Estimates for ideal, clean interfaces

When tetragonal KAlF4(102) covered by trigonal Sc2C(0001) is calculated with ML-predicted r²SCAN+rVV10 (remark: this method failed a lab check: work of separation), the work of separation is 0.6 J/m².